compound  symmetry  system  functional  vacuum work function [eV]
HfSi  Cmcm, orthorhombic  (1 0 0) surface  ML-DFT (r2SCAN)  3.6
Ca3Nb2Ge3Ir6Au16Se3  P4/nmm  (100) surface  ML-DFT (r2SCAN)  4.6
ThSi  Pnma, orthorhombic  (2 1 0) surface  ML-DFT (r2SCAN)  3.3
BaZn11  I41/amd  (100) surface  ML-DFT (r2SCAN)  3.4
Pd5Ni10In3  Cmmm, orthorhombic  (1 1 1) surface  ML-DFT (r2SCAN)  4.4
Fe6CoRh5  Immm  (010) surface  ML-DFT (r2SCAN)  4.8
Tl4Sc4Te4Se3S3  P-4m2, tetragonal  (0 0 1) surface  ML-DFT (r2SCAN)  4.6
Hf5Rh3  P4/mmm  (311) surface  ML-DFT (r2SCAN)  3.8
Fr2MoBr6  Fm-3m  (331) surface  ML-r²SCAN+rVV10  5.6
In5Ba2Ge3  P-4m2, tetragonal  (2 1 0) surface  ML-DFT (r2SCAN)  3.6
AlZr2Mn  Immm  (011) surface  ML-DFT (r2SCAN)  3.7
ZnAg2Y  Cmcm, orthorhombic  (0 0 1) surface  ML-DFT (r2SCAN)  3.9